Values estimated by a neural network for materials that may not exist.

[ML-r2SCAN+rVV10 with HSE06 band edges] film of rhombohedral Bi2Se3(0001) on orthorhombic Sc2S3(001): VBO (Bi2Se3 − Sc2S3) = -0.2 eV
[an ML model of a dielectric-dependent hybrid + SOC] junction between PbSnO3 and PbZrO3 on a (001) LaLuO3 substrate (remark: this method failed a lab check): VBO (PbSnO3 − PbZrO3) = -0.2 eV
[ML-r²SCAN] BaSrW2O2N4 (Pc): electron band mass = 0.7 m_0
[ML-r²SCAN] Ca3Mg3Zn8 (Immm, #71): E_f = -0.2 eV atom⁻¹
[ML-r2SCAN on a learned potential's paths] Tm3Zn2Fe4N2 (R-3m, #166), N vacancy hopping, path: the easiest: migration barrier Em = 2.8 eV
[ML-r2SCAN+rVV10] amorphous (Ga2O3)0.299(ZnO)0.571(SnO2)0.13 (remark: a learned potential made the glass): Young's modulus of elasticity = 106 GPa
[ML-r2SCAN+rVV10 with HSE06 band edges] orthorhombic RuGa2(010) covered by tetragonal NbP(101) (remark: this method failed a lab check): Schottky barrier Φn = 0.7 eV
[an ML model of a dielectric-dependent hybrid + SOC] NaNbO3/LaGa0.5Sc0.5O3 on K0.5Na0.5TaO3(001) (remark: this method failed a lab check): VBO (NaNbO3 − LaGa0.5Sc0.5O3) = 0.1 eV